Surrogate-model predictions

compound, method, remark, work of separation (WoS) [J/m2]
I4/mcm Ta2Ni (110) on a P63/mmc Ru (0001) substrate, ML-estimated r2SCAN+rVV10, -, 5.73
P6/mmm ZrB2 (0001) on a Fm-3m Pt (100) substrate, ML-estimated r2SCAN+rVV10, -, 6.73
C2/m TaTe2 (20-1) on a Pm-3m TiIr3 (111) substrate, ML-estimated r2SCAN+rVV10, -, 1.71
Fm-3m Fe3Al (100) on a C2/m Gd3BiO3 (100) substrate, ML-estimated r2SCAN+rVV10, this method failed a lab check: work of separation, 2.55
P21/c CaTiSiO5 (100) on a R-3m UO2F2 (0001) substrate, ML-estimated r2SCAN+rVV10, -, 0.42
Fddd TiGe2 (111) on a R-3m CaGa2As2 (10-14) substrate, ML-estimated r2SCAN+rVV10, this method failed a lab check: work of separation, 0.87
Pnma Pt3Ge2 (101) on a R-3m Bi (0001) substrate, ML-estimated r2SCAN+rVV10, -, 0.93
Fm-3m HfB12 (100) on a P-421m AgYTe2 (001) substrate, ML-estimated r2SCAN+rVV10, this method failed a lab check: work of separation, 1.38
Pm-3m ZrRu (111) on a Fm-3m Rh (111) substrate, ML-estimated r2SCAN+rVV10, -, 4.62
Fm-3m TbAs(100) on Fddd SrN6(001), ML-estimated r2SCAN+rVV10, this method failed a lab check: work of separation, 0.58
P42/mnm MoO2(001) on Pnma Ni2Ge(001), ML-estimated r2SCAN+rVV10, -, 2.25
P63/mmc PtSn (10-10) on a F-43m AlP (100) substrate, ML-estimated r2SCAN+rVV10, this method failed a lab check: work of separation, 1.87